Estimates, from a fitted model

Table. ML-estimated thermal conductivity [W/(cm K)].
Be2As | 0.25
AlCa3P3 | 0.025
Ba3Al2GaAg3As6 | 0.012
HfBaB2As6O21 | 0.029
Yb3Ag3P4 | 0.019
Cs0.3K0.7Ag5Te3 | 0.0019
AlTe2SSb | 0.008
Ni10BaGe6 | 0.09
CaReO3 | 0.051
MgGaYSe4 (space group I-4) | 0.013
BiBeNa | 0.070
GaGd3S6 | 0.014
Ge2GaAs | 0.15
FNdTe | 0.024
Mn25Sr6S27 | 0.019
Al10Hg2Se17 | 0.011
TmNi0.85Co0.15Sb | 0.023
PrFe3.25Ni0.75P12 | 0.060
Er2Se5O13 | 0.016
NaYbTe2 | 0.013
AgAlSnS4 | 0.008
BiCdK (space group P4/nmm) | 0.013
SiAs2Be | 0.63
TlGaO2 (space group Pna21) | 0.024
Zr0.98Hf0.02MnP | 0.078
AsKO4Zn | 0.022
Cs4PtF8 | 0.0067
Mn0.97Fe0.02Mg0.005C0.8Si0.2O3 | 0.033
Nd3O7V | 0.013
Lu2Yb2Er2Ge6O21 | 0.036
CrEuTeO6 (space group P-31c) | 0.053
NbNi3O6 (space group Cmc21) | 0.040